Estimates for ideal, clean interfaces

* AlAs(111)B (F-43m)/Nd₂O₃(0001) (P-3m1) stack: surrogate r2SCAN+rVV10 interfacial work of separation 1.3 J m⁻²
* I4/mmm Ba3In2O6(001) on F-43m AlSb(110): surrogate r2SCAN+rVV10 interfacial work of separation 1 J m⁻²
* TiSi₂(021) (Cmcm)/Co₂FeAl(111) (Fm-3m) stack: surrogate r2SCAN+rVV10 interfacial work of separation 4.6 J m⁻²
* BeTe(110) (F-43m)/Cu₂S(101) (P4₃2₁2) stack: surrogate r2SCAN+rVV10 interfacial work of separation 0.5 J m⁻²
* Pm-3m TmAu(100) on R-3m Pt3Te4(0001): surrogate r2SCAN+rVV10 interfacial work of separation 2.3 J m⁻²
* Tl(0001)/FeB-type TiSi(001): surrogate r2SCAN+rVV10 (remark: this method has passed no lab check, and failed one on pairs that react) interfacial work of separation 1.3 J m⁻²
* Co₂FeAl(100) (Fm-3m)/SrHfO₃(010) (Pnma) stack: surrogate r2SCAN+rVV10 (remark: this method failed a lab check: work of separation) interfacial work of separation 2.8 J m⁻²
* InBi(001) (P4/nmm)/PrMg(100) (Pm-3m) stack: surrogate r2SCAN+rVV10 interfacial work of separation 1.7 J m⁻²